Estimates for ideal, clean interfaces

Formula; Functional; Remark; Work of separation [J/m²]
film of trigonal tantalum hemicarbide (01-11) on orthorhombic iron diselenide (101); ML-r2SCAN+rVV10; this method failed a lab check: work of separation; 2.35
Fm-3m Ag(110) on Pm-3m TiIr3(110); ML-r2SCAN+rVV10; -; 2.88
film of hexagonal SrPd5(11-21) on ε-ZnO2H2(001); ML-r2SCAN+rVV10; this method failed a lab check: work of separation; 1.39
Pnma Ru2Si(010) on Pbcn V2C(110); ML-r2SCAN+rVV10; -; 5.07
Pm-3m Ti3AlN(110) on Fm-3m K2PtCl6(110); ML-r2SCAN+rVV10; this method failed a lab check: work of separation; 2.32
film of cubic vanadium nitride (100) on tetragonal praseodymium oxybromide (001); ML-r2SCAN+rVV10; this method failed a lab check: work of separation; 0.46
film of L10 platinum manganese (001) on cubic LuMg(100); ML-r2SCAN+rVV10; -; 3.57
Fd-3m Si(100) on P-3m1 Ag2BaS2(0001); ML-r2SCAN+rVV10; -; 0.96
film of fcc copper(111) on tetragonal tantalum dioxide (110); ML-r2SCAN+rVV10; -; 1.5
film of rock-salt terbium monotelluride (100) on tetragonal Na2HgO2(110); ML-r2SCAN+rVV10; this method failed a lab check: work of separation; 1.05
film of cubic iridium(100) on tetragonal Nb4N5(001); ML-r2SCAN+rVV10; -; 3.33
film of cubic yttrium dihydride (110) on tetragonal copper gallium sulfide (110); ML-r2SCAN+rVV10; this method failed a lab check: work of separation; 1.8